Estimates from a network trained on simulations

UAc2Cs2Se6 in C2/m, No. 12, temperature: 300 K; ML-r2SCAN+rVV10; frequency at 90% cumulative lattice thermal conductivity 77 cm-1